Q: What does ML-r2SCAN+U give for La2Hg4TeSeO12 (P1)?
A: The conduction-band effective mass is 0.71 m0.

Task: estimate the ML-r2SCAN+U+rVV10 result for Na12CoGeBr16 (Ama2).
Answer: conduction-band effective mass 27.6 m0

Task: estimate the ML-r2SCAN+U result for MgPbSnF6 (P42nm).
Answer: conduction-band effective mass 1.17 m0

Task: estimate the ML-r2SCAN+U result for cobalt(III) phosphate (Cc).
Answer: conduction-band effective mass 17.3 m0

Q: What does ML-r2SCAN give for Pb2Pd(WO3)2Cl2 (P21/m)?
A: The conduction-band effective mass is 1.48 m0.

Task: estimate the ML-r2SCAN result for Na2HgS2 (Pbca).
Answer: conduction-band effective mass 0.56 m0

Q: What does ML-r2SCAN give for Rb2SeOF4 (Cmcm)?
A: The conduction-band effective mass is 2.9 m0.

Task: estimate the ML-r2SCAN result for SrY4Si3O13 (P21/c).
Answer: conduction-band effective mass 0.96 m0

Q: What does ML-r2SCAN give for LiBa2IO6 (C2/m)?
A: The conduction-band effective mass is 0.67 m0.

Task: estimate the ML-r2SCAN result for RbK2OsO4 (I-4m2).
Answer: conduction-band effective mass 9.2 m0

Q: What does ML-r2SCAN+rVV10 give for Si14H12NiF2O10 (P-1)?
A: The conduction-band effective mass is 5.7 m0.

Q: What does ML-r2SCAN+rVV10 give for NaCaAlTeO6 (P21)?
A: The conduction-band effective mass is 0.48 m0.